In place of calculations or measurements, all entries below give a machine-learned model's estimate of what the named method would yield. Some random noise has been added.

The short answer is that the ML-estimated HSE06 complex binding energy (neutral defects, isolated defects minus complex) for Hf on Si's site next to interstitial Ag in diamond cubic Si (Fd-3m) is about 1.99 eV.
The predicted pair binding energy (> 0 is attractive) for neutral defects for a complex of vanadium replacing zinc and beryllium replacing zinc in ZnTe (F-43m, No. 216), using ML-estimated HSE06, is 0.91 eV.
System: an interface between Ta5Si3 and SiGe(100) containing a single Al atom replacing Si (remark: an idealized interface); functional: ML-estimated r2SCAN; best-site segregation energy (interface minus semiconductor interior): -0.7 eV.
The table lists the ML-estimated HSE06 binding energy (positive if bound) for neutral defects for a pair made of a palladium-on-germanium substitution and a lithium-on-germanium substitution in zincblende SiGe (ordered arrangement of the alloy atoms) as 0.8 eV.
Property: pair stabilization energy (energy saved by combining two neutral defects into a neutral complex); system: single-layer WS2 with an extra Mn atom on the monolayer sitting right next to an added Ag atom on top of the layer; ML-estimated HSE06 value: about 1.7 eV.
Method: ML-estimated HSE06; property: binding energy (positive if they attract) (between neutral defects); structure: interstitial Cr next to interstitial Ni in zinc-blende SiGe (F-43m, an ordered alloy); value: 0.95 eV.
When Pd(111) on WO3(010) with F impurities at 9.0e14 cm⁻² trapped beneath the film (remark: this method failed a lab check: a work of adhesion's change between two substrates) is treated with ML-estimated r2SCAN+rVV10, the film-substrate work of separation (including relaxation, with the impurity remaining on the surface where it is more stable) is 0.6 J/m2.
For Al replacing Ti adjacent to C replacing O in rutile (TiO2), the ML-estimated HSE06 binding energy Eb (energy cost of separating the pair) for neutral defects is -1.0 eV.
Method: ML-estimated r2SCAN; property: energy of segregation (dopant at the optimal interface site minus dopant in the semiconductor); structure: Al on a host lattice site at the interface of La on Si(111) (remark: an idealized interface); value: -1.28 eV.
Density functional theory with ML-estimated r2SCAN puts the relaxed separation energy per unit area for the Sn(100)/ZrN(110) interface with C at an areal density of 9.6 nm^-2 (remark: not checked against measurements) at 0.9 J/m2.
